Estimates, from a fitted model

# ML-estimated volume per atom [Å³]; ML-estimated melting point [K]
K3Ta3.9Sb0.1F15: 15.2 989
Sr2YbBiS6: 25 1434
LaO44W16: 14.0 1564
Cl7CrS: 26 456
Na6RhSb4: 27 926
CdHg3C6I2N6O6: 19.4 618
TiAg11As3P2O20: 13.7 1036
LaCo0.4Nb0.6O3: 12.7 2132
CsCu3O11V3: 13.6 1239
CClNd2O3 [Cmmm, #65]: 16.6 1612
F7NbRb2 [P21/c, #14]: 17.2 700
Zn3BAsO7: 11.2 1405
Rh2Si4Sr: 17.0 1576
AlCoF7K2: 13.5 1172
SrAlZnO3: 13.9 1684
Bi2Br8Te7: 35 603
As3Eu2Fe2: 21 1492
SrP2H4C6O5: 11.9 730
Co5Cu2H6O21S3Ti [Pmn21, #31]: 10.2 986
NiSn2Yb: 21 1304
LaNb3O11Sr2: 13.9 1802
AuGaHo: 20 1556
Cl6Hg3O2Zr: 24 700
GeLu2S4: 23 1577
AgH5N2Zr4: 10.5 1590
ClH6O3PSi6Zn [P-1, #2]: 16.0 696
AlEuGe [P-6m2, #187]: 24 1490
Sr5Dy8Zn4O21: 13.5 2049
La2NiBi12: 31 802
Zn3H16C3Te4N2O14: 11.6 592
H6Ni4O15Te4: 11.3 991
Cu5I2O4: 16.4 1087